Machine-learning estimates, not calculations

Pr$_{2}$O$_{2}$Se(0001) (P$\bar{3}$m1)/Na$_{2}$S(111) (Fm$\bar{3}$m) interface / ML-estimated r²SCAN+rVV10 / W$_{sep}$: 0.37 J/m^2
Mg(0001) (P6$_{3}$/mmc)/Ag(111) (Fm$\bar{3}$m) interface / ML-estimated r²SCAN+rVV10 / W$_{sep}$: 1.81 J/m^2